compound & symmetry & system & functional & remark & result \\
\hline
Sc3Cu4As2Ga2 & #71 & - & ML-PBEsol & - & phonon-limited resistivity at 300 K 23 μΩ cm \\
BaSrGa4SnN6 & #99 & - & ML-r2SCAN & - & shear modulus 60 GPa \\
amorphous La0.39Al0.32Si0.29Ox & - & - & ML-r2SCAN with HSE06's shift & a learned potential made the glass; this method failed a lab check & predicted Tauc gap 6.2 eV \\
Ca3La2Ag5Au4 & P21/m & - & ML-r2SCAN & - & phonon-limited resistivity at 300 K 39 μΩ cm \\
(10-11)-oriented ZrNi3 surface & #194 & - & ML-r2SCAN & - & surface energy 2.5 J/m² \\
amorphous Rh–Mo–P (80 at.% Rh, 15 at.% Mo and 5 at.% P) & - & - & ML-r2SCAN & a learned potential made the glass & formation energy 0.0 eV/atom \\
Ba3Pt in contact with a-HfSiO4 & - & - & ML-r2SCAN & a learned potential made the glass & unrelaxed work of separation 2.2 J/m² \\
(131)-oriented BaSr5Au6 surface & #65 & - & ML-r2SCAN & - & surface energy 0.5 J/m² \\
YZrAl & #109 & - & ML-r2SCAN & - & plasma frequency 2.3 eV \\
(012)-oriented Cu2Th3S7 surface & #1 & - & ML-r2SCAN+rVV10 & - & ionization energy 5.4 eV \\
Ca2PdGa & #4 & - & ML-r2SCAN & - & shear modulus 18 GPa \\
Sc2Te2Se & #36 & - & ML-r2SCAN+rVV10 & - & mean linear thermal expansion at 300 K 12 ppm/K \\
amorphous Te40Fe30Nb17Ti13 oxide & - & - & ML-r2SCAN with HSE06's shift & a learned potential made the glass; this method failed a lab check & predicted Tauc gap 3.7 eV \\
(001)-oriented Ca4Bi2O surface & #139 & - & ML-r2SCAN & - & surface energy 0.4 J/m² \\
film of Fe(110) on LaGaO3(120) & - & - & ML-r2SCAN+rVV10 & this method failed a lab check & work of separation 1.9 J/m² \\
In0.25Al0.75Sb/In0.125Al0.875Sb on AlSb(001) & - & - & ML-HSE06 with spin–orbit coupling & this method failed a lab check & electron barrier from the first layer into the second 0.0 eV \\
cubic InSb(110)/monoclinic ZrS3(001) & - & - & ML-r2SCAN+rVV10 & this method failed a lab check & work of separation 0.2 J/m² \\
Sr2TiSiO6 & #5 & - & ML-r2SCAN+U & without LO-TO splitting & highest zone-center phonon 942 cm⁻¹ \\
CuRuO3 & #44 & - & ML-r2SCAN & - & predicted band gap 0.0 eV \\
largely disordered Au3Cr in contact with a-Al2O3 & - & - & ML-r2SCAN & a learned potential made the glass & unrelaxed work of separation 1.1 J/m² \\
amorphous Si–As–Sb–Te–S (23 at.% Si, 5 at.% As, 7 at.% Sb, 51 at.% Te and 14 at.% S) & - & - & ML-r2SCAN+D3 & a learned potential made the glass & formation energy -0.1 eV/atom \\
In0.6875Ga0.3125P/GaAs0.8125P0.1875 on InP(001) & - & - & ML-HSE06 with spin–orbit coupling & this method failed a lab check & hole barrier from the first layer into the second -0.5 eV \\
C14H8Br2F2O4 & #1 & - & ML-r2SCAN+rVV10 & - & predicted band gap 3.2 eV \\
Sr2BiVO6 & #36 & Sn substitutional on Bi (Sn_Bi) & ML-r2SCAN with HSE06 band edges & further charges may be stable & transition level above valence band (+1/0) 2.1 eV \\